Estimated by a model fitted to DFT

Cu (111)–V2C (110) (ζ-Fe2N structure) interface by ML-r2SCAN+rVV10 (remark: this method has passed no lab check, and failed one on pairs that react) => work of separation 3.38 J/m²
tetragonal MnIr (112) deposited on tetragonal Ir3Si (001) by ML-r2SCAN+rVV10 => work of separation 4.86 J/m²
hexagonal MoC (10-10) deposited on hexagonal TaSi2 (10-11) by ML-r2SCAN+rVV10 => work of separation 4.2 J/m²
hexagonal WB2 (0001) deposited on rhombohedral Ca2AsI (0001) by ML-r2SCAN+rVV10 (remark: this method failed a lab check: work of separation) => work of separation 0.7 J/m²
tetragonal MnAl (001) deposited on orthorhombic RuB2 (110) by ML-r2SCAN+rVV10 => work of separation 4.16 J/m²
Y (0001)–CoSi (110) (FeSi structure) interface by ML-r2SCAN+rVV10 (remark: this method has passed no lab check, and failed one on pairs that react) => work of separation 3.51 J/m²
cubic HfRu (110) deposited on cubic Mg2Sn (110) by ML-r2SCAN+rVV10 (remark: this method failed a lab check: work of separation) => work of separation 2.87 J/m²
cubic CdTe (100) deposited on trigonal SnSe2 (0001) by ML-r2SCAN+rVV10 => work of separation 0.25 J/m²
413 MAX phase AlTi4N3 (0001) deposited on rhombohedral CaCO3 (0001) by ML-r2SCAN+rVV10 (remark: this method failed a lab check: work of separation) => work of separation 1.68 J/m²
I41md TaP(101) on P63/mmc Nb2AlC(0001) by ML-r2SCAN+rVV10 => work of separation 4.57 J/m²
body-centered tetragonal In (101) deposited on rock-salt LiH (100) by ML-r2SCAN+rVV10 (remark: this method failed a lab check: work of separation) => work of separation 0.4 J/m²
tetragonal AgInSe2 (101) deposited on hexagonal WSe2 (0001) by ML-r2SCAN+rVV10 => work of separation 0.22 J/m²